# A fitted model's guesses

When P4/nmm ZrS(001) on F-43m InP(110) is calculated with ML-r²SCAN+rVV10 (remark: this method failed a lab check), the interface separation energy is 0.58 J/m2.

When a tetragonal LaOCl(001)/tetragonal AlInAs2(100) [zincblende (110)] junction, lattice match 2 is calculated with ML-r²SCAN+rVV10 (remark: this method failed a lab check), the interface separation energy is 0.32 J/m2.

When a monoclinic NbSb2(20-1)/cubic Si(111) junction, lattice match 3 is calculated with ML-r²SCAN+rVV10 (remark: this method failed a lab check), the interface separation energy is 1.85 J/m2.

When C2/c LaNbO4(010) on P6/mmm BaAg5(0001) is calculated with ML-r²SCAN+rVV10 (remark: this method failed a lab check), the interface separation energy is 0.87 J/m2.

When a tetragonal SnO(001)/t-ZrO2(100) junction is calculated with ML-r²SCAN+rVV10 (remark: this method failed a lab check), the interface separation energy is 0.49 J/m2.

We ran ML-r²SCAN+rVV10 on a cubic Nb3Ge(111)/ε-GaSe(0001) junction (remark: this method failed a lab check) and found that its interface separation energy is 1.48 J/m2.

When a face-centered cubic Al(111)/Sr2ZnAs2(010) (Ibam) junction is calculated with ML-r²SCAN+rVV10 (remark: this method failed a lab check), the interface separation energy is 0.86 J/m2.

When a rhombohedral MoS2(0001)/trigonal La2O2S(01-11) junction is calculated with ML-r²SCAN+rVV10 (remark: this method failed a lab check), the interface separation energy is 0.40 J/m2.